Machine-learning estimates, not calculations

- tetragonal TiAl(101)/wurtzite-derived Mg2PN3(100) interface: ML-predicted r2SCAN+rVV10 (remark: this method failed a lab check: work of separation) work of separation 1.5 J/m²